Estimates for ideal, clean interfaces

Tl(0001)/IrO2(101) (rutile type) stack by ML-predicted r2SCAN+rVV10 (remark: this method has passed no lab check, and failed one on pairs that react) → separation work 1.5 J/m²
P213 PdGa(100) on P63/mmc V2GaC(0001) by ML-predicted r2SCAN+rVV10 → ideal work of separation (W_sep) 3.8 J/m²
Fm-3m Ni(111) on Fm-3m Ir(100) by ML-predicted r2SCAN+rVV10 → ideal work of separation (W_sep) 5.2 J/m²
TaN(100) (Fm-3m)/In2Ge2O7(111) (C2/m) stack by ML-predicted r2SCAN+rVV10 (remark: this method failed a lab check: work of separation) → ideal work of separation (W_sep) 2.2 J/m²
Mg(0001) (P63/mmc)/K2Pt(111) (Fm-3m) stack by ML-predicted r2SCAN+rVV10 (remark: this method failed a lab check: work of separation) → ideal work of separation (W_sep) 0.6 J/m²
CuPd(110)/BaSO4(100) (baryte type) stack by ML-predicted r2SCAN+rVV10 (remark: this method failed a lab check: a work of adhesion's change between two substrates) → separation work 0.6 J/m²
InSe(0001) (R3m)/Ac2O3(0001) (P-3m1) stack by ML-predicted r2SCAN+rVV10 → ideal work of separation (W_sep) 0.8 J/m²
TaN(100) (Fm-3m)/TmNiSb(100) (F-43m) stack by ML-predicted r2SCAN+rVV10 (remark: this method failed a lab check: work of separation) → ideal work of separation (W_sep) 2.1 J/m²
C2/c BiO2(100) on F-43m BN(110) by ML-predicted r2SCAN+rVV10 → ideal work of separation (W_sep) 0.3 J/m²
NiS(11-20) (R3m)/Ag3Sn(001) (Pmmn) stack by ML-predicted r2SCAN+rVV10 → ideal work of separation (W_sep) 1.1 J/m²
Mo3Ge(100) (Pm-3n)/BaMoO4(001) (I41/a) stack by ML-predicted r2SCAN+rVV10 (remark: this method failed a lab check: work of separation) → ideal work of separation (W_sep) 1.1 J/m²
HfB12(110) (Fm-3m)/Ti2O(0001) (P-3m1) stack by ML-predicted r2SCAN+rVV10 → ideal work of separation (W_sep) 6.1 J/m²